ML estimates for real and hypothetical materials (not simulated directly):

| Crystal | Space group | System | Method | Remark | Result |
|---|---|---|---|---|---|
| In0.375Al0.5Ga0.125P–In0.375Al0.625As0.6875P0.3125 heterointerface on a (001) Al0.9375Ga0.0625As substrate | - | - | ML-HSE06 with spin–orbit coupling | this method failed a lab check | electron barrier from the first layer into the second 0.1 eV |
| B6UO12 | Pnnm | temperature: 300 | ML-DFT (r2SCAN) | - | mean lattice thermal conductivity with one isotope of each element at 300 K by the Boltzmann equation in r2SCAN 6 W/(m K) |
| RaGaBSe4 | P4/nbm | - | ML-r²SCAN+rVV10, without spin-orbit coupling, over all directions | - | mean electron mass 0.4 m_e |
| melt-quenched amorphous AlZrTiOx (Al:Zr:Ti = 60:21:19) | - | - | ML-DFT (r2SCAN) | a learned potential made the glass | static dielectric constant 15 |
| AgCaSeF | P4/nmm | F_i center, in the growth that favours it most | ML-r²SCAN with HSE06 band edges | further charges may be stable | formation energy with Fermi level in mid gap 1.5 eV |
| copper peroxide | P-3m1 | - | ML-r²SCAN+U+rVV10 | without LO-TO splitting | top optical phonon 889 cm-1 |
| SrSiO3 (10-1)/BaSe3 (100) | - | - | ML-r²SCAN+rVV10 | this method failed a lab check | work of separation 0.6 J/m² |
| Re (0001) deposited on CaO (001) | - | - | ML-r²SCAN+rVV10 with HSE06 band edges | - | electron barrier 2.5 eV |
| La2Pd2Ag3 | C2/m | - | ML-DFT (r2SCAN) | - | estimated band gap 0.0 eV |
| two-layer Mg2I5 | - | - | ML-r²SCAN+rVV10 | this method failed a lab check | work of separation 0.19 J/m² |
| crystalline V3NbC4 gate electrode on a-ZrO2 | - | - | ML-DFT (r2SCAN) | a learned potential made the glass; this method failed a lab check | effective work function 4.2 eV |
| rhodium ditelluride | P-3m1 | - | ML-r²SCAN, from the Fermi surface | - | mean plasma frequency 5.3 eV |
| Sc2CuPd | Fm-3m | (331) surface | ML-DFT (r2SCAN) | - | surface energy 1.4 J/m2 |
| BFO | Cc | - | ML-r²SCANh | without LO-TO splitting | top optical phonon 692 cm-1 |
| LiCaCuS2 | P3m1 | - | ML-DFT (r2SCAN) | - | hole mass 1.0 m_e |
| Mg0.875Hg0.125Se–CdSe0.5S0.5 heterointerface on a (110) ZnTe substrate | - | - | ML-HSE06 with spin–orbit coupling | this method failed a lab check | hole barrier from the first layer into the second -0.3 eV |
| HfK2O3 | C2/m | (13-1) facet | ML-DFT (r2SCAN) | - | surface energy 0.6 J/m2 |
| BaZr6CuSn5Au | Pm-3 | - | ML-DFT (r2SCAN) | - | plasma frequency 2.2 eV |
| Al2Ca3P4 | C2/c | V_Ca center | ML-r²SCAN with HSE06 band edges | further charges may be stable | transition level above valence band (0/-1) 0.0 eV |
| melt-quenched amorphous As–Sb–S (11 at.% As, 9 at.% Sb and 80 at.% S) | - | - | ML-r²SCAN+D3 | a learned potential made the glass | formation energy 0.0 eV/atom |
| Fe4BaO7 | P63/m | neutral V_O center, O-rich | ML-r²SCAN+U | - | defect formation energy 3.9 eV |
| Li4Ta3W4F3Ca16 | Amm2 | (151) facet | ML-DFT (PBEsol) | - | work function 2.7 eV |
| IrNbSe | F-43m | temperature: 300 | ML-DFT (r2SCAN) | - | mean lattice thermal conductivity with one isotope of each element at 300 K by the Boltzmann equation in r2SCAN 16 W/(m K) |
| Sc4BiRh5 | P3m1 | - | ML-DFT (r2SCAN) | - | plasma frequency 2.6 eV |